Task: estimate the ML-r²SCAN+rVV10 result for a pair of S_Se and Se_S antisite defects in Sn4SeS3 (space group No. 2) (charge: 0).
Answer: ΔE for site exchange of a nearby atom pair -0.04 eV

Q: What does ML-r²SCAN+rVV10 with HSE06 band edges give for a sulfur-on-silicon antisite (S_{Si}) in BaMgSiS4 (space group No. 11) (at the chemical potential limit most favorable to the defect) (remark: further charges may be stable)?
A: The defect formation energy with EF halfway between the VBM and CBM is 1.81 eV.

Task: estimate the ML-r2SCAN result for VAgAu2 (space group No. 123).
Answer: Drude plasma energy ħΩ_p 4.49 eV

Q: What does ML-r²SCAN+rVV10 give for the cubic C(111)/cubic GaAs(110) interface (remark: this method failed a lab check)?
A: The work of separation per unit area is 3.06 J m-2.

Q: What does ML-r2SCAN give for a pair of Na_K and K_Na antisite defects in KNa2BiO4 (space group No. 13) (charge: 0)?
A: The ΔE for site exchange of a nearby atom pair is 0.30 eV.

Task: estimate the ML-r2SCAN result for SnGeOF2 (space group C2/m).
Answer: r2SCAN-calculated ε_inf 3.83

Task: estimate the ML model of a learned potential result for amorphous Al0.63Si0.29Sc0.08Ox.
Answer: volumetric mass density 2.75 g/cm³

Task: estimate the ML-HSE06 result for TlScMnTe3 (space group Cmcm).
Answer: estimated energy band gap 1.46 eV